Surrogate-model predictions

compound & functional & remark & result \\
\hline
film of Rh (110) [Fm-3m] on TaB₂ (10-11) [P6/mmm] & ML-estimated r2SCAN+rVV10 & - & work per unit area to separate the interface into two free surfaces 4.22 J m⁻² \\
F-43m YPtSb(100) on Fm-3m LiI(100) & ML-estimated r2SCAN+rVV10 & - & work per unit area to separate the interface into two free surfaces 0.47 J m⁻² \\
film of In (101) [I4/mmm] on CsGeI₃ (11-20) [R3m] & ML-estimated r2SCAN+rVV10 & this method failed a lab check: work of separation & work per unit area to separate the interface into two free surfaces 0.23 J m⁻² \\
film of CoAl (111) [Pm-3m] on Pt₂Ge₃ (100) [Pnma] & ML-estimated r2SCAN+rVV10 & - & work per unit area to separate the interface into two free surfaces 4.23 J m⁻² \\
Cd(0001) on BeO(10−10) (wurtzite structure) & ML-estimated r2SCAN+rVV10 & this method failed a lab check: a work of adhesion's change between two substrates & reversible work per unit area to separate the interface into two free surfaces 0.39 J m⁻² \\
film of Ti₂O₃ (01-12) [R-3c] on Na (110) [Im-3m] & ML-estimated r2SCAN+rVV10 & - & work per unit area to separate the interface into two free surfaces 0.62 J m⁻² \\
film of Ni₃P (110) [I-4] on Al (111) [Fm-3m] & ML-estimated r2SCAN+rVV10 & - & work per unit area to separate the interface into two free surfaces 2.83 J m⁻² \\
film of ZrH₂ (101) [I4/mmm] on Ag (110) [Fm-3m] & ML-estimated r2SCAN+rVV10 & - & work per unit area to separate the interface into two free surfaces 1.97 J m⁻² \\
film of MgPd (100) [Pm-3m] on Ti₃AlC (100) [Pm-3m] & ML-estimated r2SCAN+rVV10 & - & work per unit area to separate the interface into two free surfaces 3.54 J m⁻² \\
Cc Ga2Se3(010) on Pnma CaTiO3(100) & ML-estimated r2SCAN+rVV10 & - & work per unit area to separate the interface into two free surfaces 1.02 J m⁻² \\
film of K₂MgH₄ (001) [I4/mmm] on ZrCoBi (110) [F-43m] & ML-estimated r2SCAN+rVV10 & - & work per unit area to separate the interface into two free surfaces 0.45 J m⁻² \\
film of Ti₂AlN (0001) [P6₃/mmc] on ZrO₂ (111) [Fm-3m] & ML-estimated r2SCAN+rVV10 & this method failed a lab check: work of separation & work per unit area to separate the interface into two free surfaces 2.46 J m⁻² \\
Pbcn W2C(010) on Fd-3m LaRu2(111) & ML-estimated r2SCAN+rVV10 & - & work per unit area to separate the interface into two free surfaces 3.91 J m⁻² \\
Li-terminated LiAlO₂ (101) (γ-LiAlO2 type)–Nb (110) interface & ML-estimated r2SCAN+rVV10 & this method failed a lab check: a work of adhesion's change between two substrates & reversible work per unit area to separate the interface into two free surfaces 0.98 J m⁻² \\
Pm-3m NdCd(111) on Pnma GdAlO3(110) & ML-estimated r2SCAN+rVV10 & this method failed a lab check: work of separation & work per unit area to separate the interface into two free surfaces 1.87 J m⁻² \\
film of BaAgP (0001) [P6₃/mmc] on BaTiO₃ (210) [P4mm] & ML-estimated r2SCAN+rVV10 & - & work per unit area to separate the interface into two free surfaces 1.07 J m⁻² \\
P-6m2 ZrTe(11-20) on P63/mmc Pt2Si3(0001) & ML-estimated r2SCAN+rVV10 & - & work per unit area to separate the interface into two free surfaces 1.96 J m⁻² \\
film of Zr₅Si₃ (10-10) [P6₃/mcm] on Mo₅Ge₃ (110) [I4/mcm] & ML-estimated r2SCAN+rVV10 & - & work per unit area to separate the interface into two free surfaces 3.85 J m⁻² \\
I4/mmm Pa(110) on Pnma GeS(100) & ML-estimated r2SCAN+rVV10 & this method failed a lab check: work of separation & work per unit area to separate the interface into two free surfaces 2.29 J m⁻² \\
film of Co (0001) [P6₃/mmc] on SrS (100) [Fm-3m] & ML-estimated r2SCAN+rVV10 & this method failed a lab check: work of separation & work per unit area to separate the interface into two free surfaces 0.93 J m⁻² \\
film of CuInSe₂ (101) [I-42d] on MgH₂ (110) [P4₂/mnm] & ML-estimated r2SCAN+rVV10 & - & work per unit area to separate the interface into two free surfaces 0.87 J m⁻² \\
film of Ta₂Ni (110) [I4/mcm] on Os (10-11) [P6₃/mmc] & ML-estimated r2SCAN+rVV10 & - & work per unit area to separate the interface into two free surfaces 6.57 J m⁻² \\
P6/mmm NbB2(0001) on Pm-3m Pd3Sn(111) & ML-estimated r2SCAN+rVV10 & - & work per unit area to separate the interface into two free surfaces 4.17 J m⁻² \\
film of SrGa₄ (103) [I4/mmm] on LaSe (100) [Fm-3m] & ML-estimated r2SCAN+rVV10 & - & work per unit area to separate the interface into two free surfaces 1.19 J m⁻² \\
film of PtTe₂ (0001) [P-3m1] on K₂PdCl₆ (111) [Fm-3m] & ML-estimated r2SCAN+rVV10 & this method failed a lab check: work of separation & work per unit area to separate the interface into two free surfaces 0.36 J m⁻² \\
film of Mo₅Ge₃ (100) [I4/mcm] on SiO₂ (001) [P4₁2₁2] & ML-estimated r2SCAN+rVV10 & this method failed a lab check: work of separation & work per unit area to separate the interface into two free surfaces 1.96 J m⁻² \\
TiO2-terminated BaTiO₃ (001) (cubic perovskite type)–Al₃Sc (111) interface & ML-estimated r2SCAN+rVV10 & this method failed a lab check: a work of adhesion's change between two substrates & reversible work per unit area to separate the interface into two free surfaces 1.81 J m⁻² \\
film of LiTl (100) [Pm-3m] on KNdTe₂ (10-11) [R-3m] & ML-estimated r2SCAN+rVV10 & this method failed a lab check: work of separation & work per unit area to separate the interface into two free surfaces 0.49 J m⁻² \\
film of Ni₃S₂ (01-12) [R32] on In (110) [I4/mmm] & ML-estimated r2SCAN+rVV10 & - & work per unit area to separate the interface into two free surfaces 2.11 J m⁻² \\
Pnma PtSi(100) on P6/mmm YSi2(11-20) & ML-estimated r2SCAN+rVV10 & - & work per unit area to separate the interface into two free surfaces 2.11 J m⁻² \\
film of HfGe₂ (001) [Cmcm] on LaSeF (10-10) [P6₃/mmc] & ML-estimated r2SCAN+rVV10 & this method failed a lab check: work of separation & work per unit area to separate the interface into two free surfaces 0.68 J m⁻² \\
C2/m NbSb2(001) on Pm-3m TmMg(100) & ML-estimated r2SCAN+rVV10 & - & work per unit area to separate the interface into two free surfaces 3.09 J m⁻² \\